Estimates for ideal, clean interfaces

When P6/mmm ZrB2(10-11) on Fm-3m PbSe(100) is calculated with ML-predicted r2SCAN+rVV10 (remark: this method failed a lab check: work of separation), the ideal work of separation is 1.58 J/m^2.
We ran ML-predicted r2SCAN+rVV10 on a film of I41/amd yttrium disilicide (001) on R-3m thallium bismuth sulfide (01-12) (remark: this method failed a lab check: work of separation) and found that its ideal work of separation is 0.82 J/m^2.